The following values are all machine-learning estimates of the named functional's results, rather than calculations or measurements. Some random noise has been added.

In ML-estimated HSE06, the E_bind (energy cost of separating the pair) for neutral pair from neutral constituents associated with Sb on O's site next to Sb on O's site in theta-Al2O3 (C2/m) is 0.58 eV.
Result for the O$_{i}$-La$_{Si}$ associate in diamond cubic silicon, ML-estimated HSE06 level, binding energy (positive if they attract) (between neutral defects): 1.3 eV.
Density functional theory with ML-estimated HSE06 puts the binding energy (neutral defects, isolated defects minus complex) for a Re$_{\mathrm{Ge}}$-Ta$_{\mathrm{Si}}$ pair in zinc-blende Si$_{0.5}$Ge$_{0.5}$ (ordered arrangement of the alloy atoms) at 2.59 eV.
The ML-estimated HSE06 data give the pairing energy (energy cost of separating the pair) for neutral pair from neutral constituents for the (P(O) + Nb(i)) complex in ceria (CeO2) (Fm-3m) as 2.4 eV.
The value we adopt for the ML-estimated r2SCAN dopant segregation energy (positive if the dopant prefers the semiconductor interior to every interface site) of the B_i defect at the boundary between Si(110) and a film of Zn (remark: an idealized interface) is about -2.9 eV.
System: Se occupying one Si site at an interface site in the ZrCr2 (relaxed from COD 1524738)/Si(100) stack (remark: an idealized interface); functional: ML-estimated r2SCAN; segregation energy (negative when the best interface site is more stable than a site inside the semiconductor): -1.70 eV.
The ML-estimated HSE06 neutral binding energy (referenced to the two isolated neutral defects, positive if pairing is favoured) for a defect pair in 1L-WSe2 with Ga substituting for W next to O occupying one Se site is 0.6 eV.
